Properties predicted by machine learning for real and hypothetical materials (not calculations):

Compound & Space group & Theory & Vibrational free energy at 100 K [meV/atom] \\
\hline
triclinic NiU3O10 & P-1, No. 2 & ML-r²SCAN & 58.1 \\